Surrogate-model predictions for real and hypothetical materials (not simulated directly):

Q: What does ML-r²SCAN with HSE06 band edges give for the Pr(Ba) defect in BaSi₇N₁₀ (space group No. 7) (optimal growth conditions for forming the defect) (remark: further charges may be stable)?
A: The formation energy with Fermi level in mid gap is 0.94 eV.

Q: What does ML-r²SCAN+rVV10 give for DySbAs₆Se₁₂ (space group No. 60) (temperature: 300 K)?
A: The isotopically pure lattice thermal conductivity is 0.65 W/(m K).

Task: estimate the ML-DFT (r2SCAN) result for the Ni₂Ge/ZnS(001) interface.
Answer: interface energy 1.31 J/m²

Task: estimate the ML model of an optimally tuned hybrid with spin-orbit coupling result for TbCrMo₅S₈ (space group No. 1) (remark: 4f levels left out).
Answer: estimated band gap 1.08 eV

Task: estimate the ML-DFT (r2SCAN) result for TlScS₂ (space group No. 164).
Answer: estimated band gap 0.98 eV

Q: What does ML-hybrid DFT (HSE06) give for Si₅Sn₅P₁₂O₅₀ (space group No. 2)?
A: The estimated band gap is 6.00 eV.

Q: What does ML-r²SCAN with hybrid band edges give for amorphous Al0.6In0.4O1.5 on Ga2AsSb (remark: a learned potential made the glass; this method failed a lab check)?
A: The electron barrier is 0.55 eV.

Q: What does ML-DFT (r2SCAN) give for Hf₂SnSiS₂ (space group No. 115)?
A: The bulk modulus is 123 GPa.